Machine-learning estimates, not calculations

Task: estimate the estimated HSE06 result for F on N's site next to Lu on Ga's site in wurtzite GaN.
Answer: energy released by the reaction F_N(+2) + Lu_Ga(0) → F_N–Lu_Ga(+2) 0.43 eV

Task: estimate the surrogate HSE06 result for substitutional F on the C sublattice next to an extra, interstitial Li atom in 4H-SiC (remark: shallow levels aren't counted).
Answer: thermodynamic charge transition level (+4/+2) from the valence band 0.31 eV

Q: What does ML-predicted HSE06 give for the first-neighbour pair formed by the Re-on-Sr substitution and the Cl_O substitutional defect in tetragonal SrTiO3 (I4/mcm)?
A: The stabilization energy of the pair in Cl_O(+1) + Re_Sr(+4) → Cl_O–Re_Sr(+5) is -0.01 eV.

Task: estimate the ML-estimated HSE06 result for the nearest-neighbour configuration of an extra Cl atom between lattice sites and the Fe_i defect in bixbyite In2O3 (Ia-3) (remark: shallow levels aren't counted).
Answer: transition level for +3/+2 relative to the VBM 1.55 eV

Q: What does ML-predicted HSE06 give for Ti in place of one Hf atom beside Ta replacing a Hf atom in monoclinic HfO2 (P21/c)?
A: The binding energy at E_F = the conduction band's bottom is -0.31 eV.

Task: estimate the surrogate HSE06 result for Zn on the Y sublattice and one O atom in place of a host Y atom on neighbouring sites in bixbyite Y2O3.
Answer: complex binding energy for total charge -5 -0.45 eV

Task: estimate the estimated r2SCAN result for the +4 state of substitutional Ni on the La sublattice diffusing with a La vacancy in La2O3 (P-3m1) (hexagonal).
Answer: activation energy for migration 2.23 eV

Task: estimate the estimated HSE06 result for the nearest-neighbour configuration of a single Re atom replacing Al and Re on the Al sublattice in α-Al2O3.
Answer: fixed-charge binding energy (q = +5) -2.26 eV

Q: What does surrogate HSE06 give for the nearest-neighbour configuration of Sc at a site normally held by Hf and substitutional W on the Hf site in HfZrO4 (Pc) (an ordered alloy)?
A: The binding energy (positive if they attract) (Sc_Hf(-1) + W_Hf(-4) → Sc_Hf–W_Hf(-5)) is -0.37 eV.

Task: estimate the estimated HSE06 result for Si on Al's site next to W on Al's site in wurtzite AlN.
Answer: binding energy (Fermi level at the valence band's top) -1.66 eV

Q: What does ML-estimated HSE06 give for substitutional Li on the Si site paired with a vacancy on the O sublattice at nearest-neighbour distance in α-quartz SiO2?
A: The binding energy (positive if they attract) (Li_Si(0) + v_O(+2) → Li_Si–v_O(+2)) is 2.98 eV.

Q: What does ML-predicted HSE06 give for an extra, interstitial Cr atom paired with an extra, interstitial Li atom in h-BN?
A: The pair binding energy at total charge -1 is 1.92 eV.

Task: estimate the ML-predicted HSE06 result for a complex of Na replacing a Mo atom and a Sn_Mo substitution in bulk 2H-MoS2.
Answer: binding energy (positive if they attract) (Na_Mo(-1) + Sn_Mo(-1) → Na_Mo–Sn_Mo(-2)) 0.53 eV

Q: What does surrogate HSE06 give for S at a site normally held by Si and interstitial Fe on neighbouring sites in silicon?
A: The binding energy when E_F lies at mid-gap is 0.57 eV.

Q: What does surrogate HSE06 give for substitutional Fe on the Zn sublattice paired with a Ga vacancy in InGaZnO4 (P2/m) (an ordered alloy) (remark: shallow levels aren't counted)?
A: The transition level above valence band (+1/-1) is 1.28 eV.

Q: What does ML-HSE06 give for a complex of La at a Si site and substitutional O on the N sublattice in beta-Si3N4 (remark: shallow levels aren't counted)?
A: The distance of the +1/0 level below the conduction band is 5.3 eV.